Surrogate-model predictions

monoclinic HfO2, first-neighbour pair formed by the Be_Hf substitutional defect and the C-on-Hf substitution / estimated HSE06 / binding energy (positive if they attract) (Be_Hf(+1) + C_Hf(+2) → Be_Hf–C_Hf(+3)) 1.33 eV